Estimates, from a fitted model

Each compound, then its ML-estimated electrical resistivity ρ [μΩ cm]
DySi2Fe2 [I4/mmm] is 90
Sr8Mn3N8 is 150
YbWC2 is 110
CeB12 (cerium dodecaboride) is 29
Ta3.47Sb0.53 is 110
Zr3Si4Ni29B10 is 90
BaPtRu is 120
MgGe is 57